{"compound": "intermetallic Co13Pd2", "space_group": "P42/mnm", "method": "ML-r²SCAN", "shear modulus of elasticity [GPa]": 75}
{"compound": "KLuGa6Ge6O23 (10-14)", "space_group": "R-3m", "system": "from the bulk band edges", "method": "ML-HSE", "valence band maximum below the vacuum level [eV]": 8.55}